Surrogate-model predictions

a film of AgGaS₂(110) on SrCaSi(001) was studied in ML-predicted r²SCAN+rVV10, where its work of separation equals 1.65 J/m².
Within ML-predicted r²SCAN+rVV10, a film of Co₂FeAl(111) on VNi₃(001) is found to have a work of separation of 5.33 J/m².
a film of VB(001) on AuSn(10-10) was studied in ML-predicted r²SCAN+rVV10, where its work of separation equals 2.34 J/m².
a film of PtS₂(0001) on InP(100) was studied in ML-predicted r²SCAN+rVV10, where its work of separation equals 0.36 J/m².
a film of Ra(110) on LaOF(101) was studied in ML-predicted r²SCAN+rVV10 (remark: this method failed a lab check: work of separation), where its work of separation equals 0.55 J/m².
Pa-3 PdAs2(110) on Pm-3m TaIr3(100) was studied in ML-predicted r²SCAN+rVV10, where its work of separation equals 3.56 J/m².
a film of Li₂Te(111) on Sb₂S₃(100) was studied in ML-predicted r²SCAN+rVV10, where its work of separation equals 0.31 J/m².
Within ML-predicted r²SCAN+rVV10, Pm-3m YMg(100) on P63/mmc Os(0001) is found to have a work of separation of 3.6 J/m².